Surrogate-model predictions

Formula, Space group, System, Theory, Remark, (+/−) thermodynamic transition level above the valence band edge [eV]
monoclinic HfO2, P21/c, vacancy of O next to interstitial N, ML-estimated HSE, shallow levels aren't counted, 3.05